# ML estimates for known or invented materials (not first-principles results)

* Ba2Hf2Ge3O12 (P2_13): ML-DFT (r2SCAN) r2SCAN gap without SOC 4.6 eV
* Ta3AsN4O4 (Cm): ML-DFT (r2SCAN) bulk modulus B 190 GPa
* PbBi2Ga2O7 (R3m): ML-DFT (r2SCAN) effective d33 along the optimum direction 43 pC/N
* Pt3Te2Se2 (C2/m): ML-DFT (r2SCAN) interband imaginary permittivity ε″ at 1.5 eV 29
* ordered Mg0.2Cd0.8Cl2 (R-3m): ML-r2SCAN shifted to the HSE06 gap Δn at 589 nm 0.03
* Ba6Ga2Sb (Immm): ML-DFT (r2SCAN) interband imaginary permittivity ε″ at 2 eV 11
* Ga4GeO8(001) [C2/m]/Si(110) [Fd-3m] stack, coincidence cell 2: ML-r2SCAN+rVV10 with HSE06 band edges conduction band offset (film relative to the substrate) 0.0 eV
* CrBiO3 (R-3c): ML-r2SCAN+U bulk modulus B 183 GPa